{"formula": "tetragonal Rb3LiCd2Br8", "sg": "P4_2/mnm", "xc": "ML-HSE06", "predicted band gap [eV]": 4.00}
{"formula": "Ca7RbSn7(PF6)F42", "sg": "R3", "xc": "ML-r2SCAN", "energy of formation [eV per atom]": -3.22}